| Compound | Symmetry | System | Functional | Remark | Result |
|---|---|---|---|---|---|
| copper(111)–TiO2-terminated cubic perovskite-structured barium titanate (001) interface | - | - | ML-r2SCAN+rVV10 with HSE06 band edges | - | φBn 0.00 eV |
| RbLi2Mg2F7 | #139 | - | ML-r²SCAN | - | CBM effective mass 0.59 m_0 |
| tetragonal potassium tetrachloroplatinate (201) on a hexagonal Ta2AlC(0001) substrate | - | - | ML-r2SCAN+rVV10 | this method failed a lab check | ideal work of separation (W_sep) 2.13 J/m^2 |
| NaTl2GaF6 | #225 | - | ML-r²SCAN | - | hole eff. mass 2.18 m_0 |
| YHfB4 | Pbam | neutral Y vacancy, Y-rich | ML-r²SCAN | - | formation enthalpy 4.95 eV |
| Ba3Er4Zr2O13 | #62 | - | ML-r²SCAN | - | CBM effective mass 1.20 m_0 |
| Cs2(C6HO4Cl2)2(C6H2O4Cl2)·6H2O | #2 | - | ML-r2SCAN+rVV10 | - | CBM effective mass 5.1 m_0 |
| Sr2ZnFeTe4 | #125 | - | ML-r2SCAN+rVV10 | - | predicted electronic band gap 0.54 eV |
| Si13As25Te46Se16 glass (at.%) | - | - | ML-r2SCAN+D3 | a learned potential made the glass | energy of formation 0.01 eV/atom |
| SnFeAgP | #8 | - | ML-r²SCAN | - | E_form -0.02 eV/atom |
| Ga(010) on LiF(110) (rock salt structure) | - | - | ML-r2SCAN+rVV10 with HSE06 band edges | - | φBn 5.98 eV |
| Ti in Cu at 500 K | - | - | ML-r²SCAN | - | free energy of grain boundary segregation -0.45 eV |